# Estimates from a network trained on simulations for materials that may not exist

Ni in contact with BAs(001) by ML-DFT (r2SCAN) → interface energy 1.02 J/m²
TiPt8 in contact with Si(001) by ML-DFT (r2SCAN) → interface energy -1.68 J/m²
IrTe2 in contact with AlGaSb2(001) by ML-DFT (r2SCAN) → interface energy 0.41 J/m²
NbIr in contact with CdSe(10-10) by ML-DFT (r2SCAN) → interface energy 0.92 J/m²
Rh2Sn on AlGaN2(10-10) by ML-DFT (r2SCAN) → interface energy 1.90 J/m²
RhSn in contact with SiGe(001) by ML-DFT (r2SCAN) → interface energy 0.47 J/m²
Ti2Pd in contact with Si(111), with W segregated at the interface by ML-DFT (r2SCAN) → interface energy 0.07 J/m²
Re2P on SiGe(110) by ML-DFT (r2SCAN) → interface energy 1.28 J/m²
ZrSi in contact with AlGaN2(000-1) by ML-DFT (r2SCAN) → interface energy 0.64 J/m²
ZrGe in contact with AlGaSb2(001) by ML-DFT (r2SCAN) → interface energy 0.80 J/m²
Pt in contact with AlGaSb2(110) by ML-DFT (r2SCAN) → interface energy -2.38 J/m²
Nb4N5 in contact with β-Ga2O3(100) by ML-DFT (r2SCAN) → interface energy 0.44 J/m²
Nb3Sb in contact with ZnO(0001) by ML-DFT (r2SCAN) → interface energy -1.26 J/m²
Nb3Au2 in contact with InGaP2(001) by ML-DFT (r2SCAN) → interface energy -0.05 J/m²
HfPt3 on ZnO(0001) by ML-DFT (r2SCAN) → interface energy 0.48 J/m²
Cr3Si in contact with InAlAs2(001) by ML-DFT (r2SCAN) → interface energy 2.03 J/m²
TiRe on ZnTe(110) by ML-DFT (r2SCAN) → interface energy 0.68 J/m²
RhIn in contact with CdS(000-1) by ML-DFT (r2SCAN) → interface energy 0.72 J/m²
NiAs2 in contact with GaSb(001) by ML-DFT (r2SCAN) → interface energy 0.83 J/m²
PdGa on InAlP2(110) by ML-DFT (r2SCAN) → interface energy 0.89 J/m²
Ta2Ni on AlP(110) by ML-DFT (r2SCAN) → interface energy 0.92 J/m²
V2B3 in contact with InGaAs2(001) by ML-DFT (r2SCAN) → interface energy 1.90 J/m²
Hf4CuSi4 in contact with InGaP2(001) by ML-DFT (r2SCAN) → interface energy 0.25 J/m²
W in contact with Cd2SeTe(001) by ML-DFT (r2SCAN) → interface energy 1.91 J/m²
TiSb in contact with InP(001) by ML-DFT (r2SCAN) → interface energy 0.25 J/m²
Lu in contact with 4H-SiC(000-1) by ML-DFT (r2SCAN) → interface energy 0.56 J/m²
TiCr2 in contact with InAlAs2(001) by ML-DFT (r2SCAN) → interface energy 0.36 J/m²
ZrNi in contact with AlGaN2(000-1) by ML-DFT (r2SCAN) → interface energy -0.38 J/m²
YAu in contact with ZnS(001) by ML-DFT (r2SCAN) → interface energy -1.34 J/m²
Zr5Si3 on c-BN(110) by ML-DFT (r2SCAN) → interface energy 3.21 J/m²
LaIr2 in contact with AlGaSb2(001) by ML-DFT (r2SCAN) → interface energy 0.21 J/m²
ZrRh3 on GaN(0001) by ML-DFT (r2SCAN) → interface energy 1.26 J/m²